ML estimates for real and hypothetical materials (not first-principles results).

- SrAg2S2 [I41/amd], interstitial Ag: ML-HSE (remark: further charges may be stable) (+/0) charge transition level above the VBM 2.45 eV
- hexagonal Cs7AsTe2 [P6_3/mmc]: ML-r²SCAN bulk elastic modulus 11.0 GPa
- Bi (0001) in contact with MoO2 (100): ML-r2SCAN+rVV10 (remark: this method failed a lab check) interface separation energy 0.51 J m⁻²
- Ba3Bi2(AsO4)4 [C2/c], (001) surface, from the bulk band edges: ML-HSE VBM depth below vacuum 6.92 eV
- tetragonal K2UO4 (001) contacted by orthorhombic CoB (001): ML-r2SCAN+rVV10 with HSE06 band edges (remark: this method failed a lab check) barrier height ΦBn 0.93 eV
- two-layer TaMoS4: ML-r2SCAN+rVV10 (remark: this method failed a lab check) separation energy per unit area 0.376 J m⁻²
- trigonal Zr10Sc5C2N4 [P3]: ML-r²SCAN predicted Eg 0.00 eV
- amorphous Y36Mg36S28 oxide: ML-r²SCAN (remark: a learned potential made the glass) energy of formation per atom -3.10 eV/atom